Estimates from a network trained on simulations for known or invented materials (not calculations):

Within ML-r2SCAN+rVV10 with HSE06 band edges, Sr(111) deposited on thortveitite-structured Sc2Si2O7(110) is found to have an n-type Schottky barrier height of 0.97 eV.
Within ML-r2SCAN+rVV10 with HSE06 band edges, Pt(001) deposited on rock salt-structured CaO(110) is found to have an n-type Schottky barrier height of 2.71 eV.
Within ML-r2SCAN+rVV10 with HSE06 band edges, AgMg(110) on Al2O3(11−20) (corundum structure) is found to have an n-type Schottky barrier height of 2.78 eV.
RuAl(110) deposited on fluorite-structured CeO2(111) was studied in ML-r2SCAN+rVV10 with HSE06 band edges, where its n-type Schottky barrier height equals 0.76 eV.
Cu(001) deposited on fluorite-structured ThO2(110) was studied in ML-r2SCAN+rVV10 with HSE06 band edges, where its n-type Schottky barrier height equals 3.01 eV.
Sn(100) deposited on BaO-terminated cubic perovskite-structured BaSnO3(001) was studied in ML-r2SCAN+rVV10 with HSE06 band edges, where its n-type Schottky barrier height equals -0.44 eV.
Os(0001) on SnO2(101) (rutile structure) was studied in ML-r2SCAN+rVV10 with HSE06 band edges, where its n-type Schottky barrier height equals 0.25 eV.
Sn(100) deposited on Si-terminated X1 oxyorthosilicate-structured La2SiO5(010) was studied in ML-r2SCAN+rVV10 with HSE06 band edges, where its n-type Schottky barrier height equals 2.24 eV.
Within ML-r2SCAN+rVV10 with HSE06 band edges, NiAl(110) on SrO-ended SrTiO3(001) (cubic perovskite structure) is found to have an n-type Schottky barrier height of 0.30 eV.
Mo(110) deposited on In2O3(11−20) (corundum type) was studied in ML-r2SCAN+rVV10 with HSE06 band edges, where its n-type Schottky barrier height equals -0.74 eV.
Within ML-r2SCAN+rVV10 with HSE06 band edges, Tl(0001) deposited on SiC(110) (zinc blende type) is found to have an n-type Schottky barrier height of 0.57 eV.
Within ML-r2SCAN+rVV10 with HSE06 band edges, Ag(001) deposited on β-NaFeO2-structured MgSiN2(100) is found to have an n-type Schottky barrier height of 3.41 eV.
Pd(001) on BaWO4(101) (scheelite structure) was studied in ML-r2SCAN+rVV10 with HSE06 band edges, where its n-type Schottky barrier height equals 3.00 eV.
W(110) deposited on scheelite-structured LiYF4(112) was studied in ML-r2SCAN+rVV10 with HSE06 band edges, where its n-type Schottky barrier height equals 3.92 eV.
Os(0001) on AlN(10−10) (wurtzite structure) was studied in ML-r2SCAN+rVV10 with HSE06 band edges, where its n-type Schottky barrier height equals 3.28 eV.
Within ML-r2SCAN+rVV10 with HSE06 band edges, Au(111) on Na2O(111) (antifluorite structure) is found to have an n-type Schottky barrier height of 2.64 eV.
Fe(110) deposited on fluorite-structured PbF2(110) was studied in ML-r2SCAN+rVV10 with HSE06 band edges, where its n-type Schottky barrier height equals 2.22 eV.
Na(110) on ZnGa2O4(001) (spinel structure) was studied in ML-r2SCAN+rVV10 with HSE06 band edges, where its n-type Schottky barrier height equals 0.10 eV.
Within ML-r2SCAN+rVV10 with HSE06 band edges, Zn(0001) on ThO2(110) (fluorite structure) is found to have an n-type Schottky barrier height of 2.75 eV.
Within ML-r2SCAN+rVV10 with HSE06 band edges, Ru(0001) on TiO2(001) (anatase structure) is found to have an n-type Schottky barrier height of 0.42 eV.
Pb(111) deposited on orthorhombic perovskite-structured NaTaO3(120) was studied in ML-r2SCAN+rVV10 with HSE06 band edges, where its n-type Schottky barrier height equals -0.06 eV.
Al3Sc(111) deposited on ZrO2(001) (tetragonal zirconia type) was studied in ML-r2SCAN+rVV10 with HSE06 band edges, where its n-type Schottky barrier height equals 0.97 eV.
Within ML-r2SCAN+rVV10 with HSE06 band edges, Al(111) deposited on K2NiF4-structured Sr2TiO4(001) is found to have an n-type Schottky barrier height of -0.16 eV.
Pd(001) on Hf-ended SrHfO3(010) (orthorhombic perovskite structure) was studied in ML-r2SCAN+rVV10 with HSE06 band edges, where its n-type Schottky barrier height equals 3.15 eV.
Within ML-r2SCAN+rVV10 with HSE06 band edges, Pt3Sn(111) on ZrO2(210) (polar orthorhombic hafnia structure) is found to have an n-type Schottky barrier height of 2.63 eV.
Os(0001) deposited on scheelite-structured CaWO4(112) was studied in ML-r2SCAN+rVV10 with HSE06 band edges, where its n-type Schottky barrier height equals 1.61 eV.
Ru(0001) on LaScO3(100) (orthorhombic perovskite structure) was studied in ML-r2SCAN+rVV10 with HSE06 band edges, where its n-type Schottky barrier height equals 2.36 eV.
Within ML-r2SCAN+rVV10 with HSE06 band edges, Mg(0001) deposited on β-YF3-structured YF3(010) is found to have an n-type Schottky barrier height of 2.72 eV.
Within ML-r2SCAN+rVV10 with HSE06 band edges, Ca(001) deposited on scheelite-structured LiYF4(112) is found to have an n-type Schottky barrier height of 2.12 eV.
Within ML-r2SCAN+rVV10 with HSE06 band edges, Cu3Au(111) deposited on scheelite-structured HfGeO4(001) is found to have an n-type Schottky barrier height of 1.84 eV.
Ga(010) deposited on scheelite-structured CaMoO4(112) was studied in ML-r2SCAN+rVV10 with HSE06 band edges, where its n-type Schottky barrier height equals 0.63 eV.
CuZn(110) on LiYF4(112) (scheelite structure) was studied in ML-r2SCAN+rVV10 with HSE06 band edges, where its n-type Schottky barrier height equals 4.12 eV.